formula & functional & remark & Schottky barrier Φ_n [eV] \\
\hline
YH2 on diamond(111) & ML-r²SCAN with HSE06 band edges & this method failed a lab check & 4.22 \\
6H-SiC(0001)/ZrNi interface & ML-r²SCAN with HSE06 band edges & this method failed a lab check & 0.88 \\
3C-SiC(001)/MgY interface & ML-r²SCAN with HSE06 band edges & this method failed a lab check & 0.35 \\
4H-SiC(000-1)/Ag interface & ML-r²SCAN with HSE06 band edges & this method failed a lab check & 1.53 \\
O-terminated diamond(110)/TiSb2 interface & ML-r²SCAN with HSE06 band edges & this method failed a lab check & 3.10 \\
GaAs(110)/LaCu2 interface & ML-r²SCAN with HSE06 band edges & this method failed a lab check & 0.55 \\
Si(001)/Co2Si interface, with interfacial Y & ML-r²SCAN with HSE06 band edges & this method failed a lab check & 0.36 \\
Ge(110)/Ta3Sn interface & ML-r²SCAN with HSE06 band edges & this method failed a lab check & 0.54 \\
GaAs(001)/PdSb interface & ML-r²SCAN with HSE06 band edges & this method failed a lab check & 0.75 \\
c-BN(001)/GdB2 interface & ML-r²SCAN with HSE06 band edges & this method failed a lab check; 4f levels left out & 3.00 \\
V2AlC on Ge(110) & ML-r²SCAN with HSE06 band edges & this method failed a lab check & 0.44 \\
GaN(000-1)/VB2 interface & ML-r²SCAN with HSE06 band edges & this method failed a lab check & 0.63 \\
W on AlGaN2(000-1) & ML-r²SCAN with HSE06 band edges & this method failed a lab check & 1.82 \\
CaMg2 on 4H-SiC(000-1) & ML-r²SCAN with HSE06 band edges & this method failed a lab check & 2.13 \\
Mo2N on β-Ga2O3(100) & ML-r²SCAN with HSE06 band edges & this method failed a lab check & 0.45 \\
CdS(0001)/NiAl interface & ML-r²SCAN with HSE06 band edges & this method failed a lab check & 0.09 \\
GaN(000-1)/Nb3In interface & ML-r²SCAN with HSE06 band edges & this method failed a lab check & 0.76 \\
β-Ga2O3(-201)/Pd3Sn interface & ML-r²SCAN with HSE06 band edges & this method failed a lab check & 0.96 \\
GaN(000-1)/Nb6C5 interface & ML-r²SCAN with HSE06 band edges & this method failed a lab check & 0.90 \\
β-Ga2O3(100)/Cu interface & ML-r²SCAN with HSE06 band edges & this method failed a lab check & 0.59 \\
Be5Au on AlN(0001) & ML-r²SCAN with HSE06 band edges & this method failed a lab check & 2.67 \\
6H-SiC(000-1)/Ru interface & ML-r²SCAN with HSE06 band edges & this method failed a lab check & 1.06 \\
Ga2AsP(110)/Mg3La interface & ML-r²SCAN with HSE06 band edges & this method failed a lab check & 0.96 \\
H-terminated diamond(111)/ScH2 interface & ML-r²SCAN with HSE06 band edges & this method failed a lab check & 4.59 \\